At the ML-r2SCAN meta-GGA level, B₃AsS₃ (space group Cm) shows an electron m* (∥ c) of 0.6 m_e.

According to ML-r2SCAN+U, AgNiF₄ (space group Cmmm) has an electron m* (∥ c) of 1.3 m_e.

At the ML-r2SCAN+U level, BaMn2Cl6F4 (space group Cc) shows an electron m* (∥ c) of 2.8 m_e.

According to ML-r2SCAN+rVV10, DyY2Se2SCl3 (space group Pmc21) has an electron m* (∥ c) of 1.5 m_e.

At the ML-r2SCAN+rVV10 level, MgIn₂Se₄ (space group P4̄2m) shows an electron m* (∥ c) of 0.20 m_e.

According to ML-r2SCAN meta-GGA, Fr3PbZn2I9 (space group P-3m1) has an electron m* (∥ c) of 0.4 m_e.

According to ML-r2SCAN+rVV10, ordered Ba₁.₇₅Sr₀.₂₅SbBr₀.₁₂₅Cl₀.₈₇₅ (space group P1̄) has an electron m* (∥ c) of 0.4 m_e.

According to ML-r2SCAN meta-GGA, AgCdGaF₆ (space group P3̄1c) has an electron m* (∥ c) of 0.5 m_e.

According to ML-r2SCAN+rVV10, TlAgZnTe2 (space group Cmme) has an electron m* (∥ c) of 0.3 m_e.

According to ML-r2SCAN+rVV10, HgNpSrCl₆ (space group P312) has an electron m* (∥ c) of 29 m_e.

According to ML-r2SCAN meta-GGA, MgCaTiO₄ (space group Imma) has an electron m* (∥ c) of 2.8 m_e.

According to ML-r2SCAN meta-GGA, FrAgF₆ (space group R3̄m) has an electron m* (∥ c) of 4 m_e.

According to ML-r2SCAN meta-GGA, Ca₂SiO₄ (space group Pc) has an electron m* (∥ c) of 0.5 m_e.

According to ML-r2SCAN meta-GGA, Cr2NiAg6Sb2S12 (space group C2) has an electron m* (∥ c) of 3 m_e.

At the ML-r2SCAN meta-GGA level, Na₂Si₃O₇ (space group C2/c) shows an electron m* (∥ c) of 0.5 m_e.

According to ML-r2SCAN+rVV10, ordered Cs₀.₅KLi₀.₅S (space group Pnnm) has an electron m* (∥ c) of 0.4 m_e.